Estimated by a model fitted to DFT

estimated HSE06 hybrid DFT run on monoclinic O₂Zr, Ba_Zr–Liᵢ complex finished: E_bind (energy released on pairing) for neutral defects = 3.83 eV
estimated HSE06 hybrid DFT run on 3C-CSi (space group F4̄3m, no. 216), Au_C–Zn_C complex (remark: shallow levels aren't counted) finished: ε(−1/−2) − E_v = 1.8 eV